Surrogate-model predictions

TmMg(100) (Pm$\bar{3}$m) on top of SrS(100) (Fm$\bar{3}$m) was studied in ML-estimated r2SCAN+rVV10 (remark: this method failed a lab check: work of separation), where its ideal work of separation equals 0.92 J m⁻².